However they are worded, all statements below give machine-learned estimates of the named method's results, not calculations or measurements. Some random noise has been added.

For an interface holding magnesium at 0.92 monolayer coverage between indium(101) and La-terminated lanthanum oxyorthosilicate (010) (X1 oxyorthosilicate structure) (remark: not checked against measurements), the work of separation after relaxation expected from estimated r2SCAN meta-GGA is 1.1 J/m2.
In this work, the incremental interstitial binding energy for the Cl_i defect trapped by a vacancy whose nearest neighbours include one Bi in Ge (germanium) (remark: all defects neutral) at the estimated HSE06 hybrid DFT level is 2.8 eV.
Within the estimated HSE06 hybrid DFT approximation, the pair binding energy for neutral pair from neutral constituents (positive = bound) for C on Ge's site next to W on Si's site in zinc-blende SiGe (F-43m, an ordered alloy) takes the value 1.3 eV.
Note that the estimated HSE06 hybrid DFT association energy (positive if bound) for neutral defects for a pair made of lanthanum at the tungsten position and a silver interstitial defect in 2H-WSe2 (No. 194) is 2.10 eV.
The estimated r2SCAN meta-GGA segregation energy (final minus initial energy as the dopant leaves the semiconductor interior for the best interface site) for indium occupying one Si site at the interface of silicon(111) with an overlayer of Sc5Si3 (remark: an idealized interface) is about -1.0 eV.
Next is the Mn-Au pair (Mn$_\text{Ga}$–Au$_\text{i}$) in cubic GaAs, where estimated HSE06 hybrid DFT puts the pairing energy (energy cost of separating the pair) for neutral defects at 0.9 eV.
For reference, the estimated HSE06 hybrid DFT binding energy (positive if they attract) (between neutral defects) for Mn at an interstitial site next to a substitutional S dopant (Mn(i)–S(Si)) in elemental silicon-I is 1.21 eV.
If you need the binding energy E_b (energy released on pairing) for neutral defects for substitutional La neighboring a Ni interstitial defect (La_{Si}–Niᵢ) in Si, estimated HSE06 hybrid DFT gives 2.02 eV.
Applied to phosphorus occupying one Si site sitting between the Al0.6Si0.4O1.7 film and the silicon(100) surface (remark: an idealized interface; a learned potential made the glass), estimated r2SCAN meta-GGA gives the segregation energy (minimum dopant energy over interface sites minus its energy within the semiconductor) as -0.7 eV.
When a layer of thallium(0001) on a substrate of PtCoO2(11-20) (delafossite structure) with 11.6 oxygen atoms per square nanometre sandwiched between them (remark: not checked against measurements) is treated with estimated r2SCAN meta-GGA, the relaxed separation work is 1.2 J/m2.
Result for a Ga–Au defect pair (Ga_Sn–Au_i) in cassiterite (SnO2), estimated HSE06 hybrid DFT level, association energy (positive if bound) for neutral pair from neutral constituents: 1.9 eV.
Density functional theory with estimated r2SCAN meta-GGA puts the interfacial work of separation (both surfaces relaxed, impurity retained by the one that binds it more strongly) for yttrium orthovanadate (100) (zircon structure) coated with rhenium(0001), with carbon at a dose of 5.6e14 cm^-2 at the boundary (remark: not checked against measurements) at about 0.7 J/m2.
For the sulfur interstitial at an interface site in the hafnium digermanide/silicon(110) stack (remark: an idealized interface), estimated r2SCAN meta-GGA gives the segregation energy (minimum dopant energy over interface sites minus its energy within the semiconductor) as about -3.9 eV.
Going by estimated r2SCAN meta-GGA, the bulk-to-interface transfer energy (dopant energy at the best interface site minus that in the semiconductor) for the phosphorus-on-Si substitution sitting between the Y2In film and the silicon(111) surface (remark: an idealized interface) should be about -0.6 eV.
In this work, the segregation energy per dopant atom for bismuth on the Si sublattice at the junction of Ir2Si (Co2Si type) and silicon(111) (remark: an idealized interface) at the estimated r2SCAN meta-GGA level is -1.06 eV.
The estimated HSE06 hybrid DFT value of the binding energy (positive if they attract) (between neutral defects) for interstitial Ag next to interstitial S in diamond-cubic Ge (Fd-3m) is about 1.3 eV.
